Surrogate-model predictions

Task: estimate the ML-predicted r2SCAN+rVV10 result for the Fm-3m La(111)/P21/m PbTi3O7(001) interface (remark: this method failed a lab check: work of separation).
Answer: work of separation W_sep 2.6 J m-2

Task: estimate the ML-predicted r2SCAN+rVV10 result for P21212 Pd7Se4(110) on I4/mmm In(001).
Answer: work of separation W_sep 2 J m-2